ML estimates for possibly hypothetical materials

Ti₃VNi₂ [Pmma, no. 51], Ni/V site exchange, charge: 0 by ML-r2SCAN => E_f (close antisite pair) 0.12 eV
Ti23Co6 [Fm-3m] by ML-r2SCAN (remark: without LO-TO splitting) => ω_max(Γ) 316 cm^-1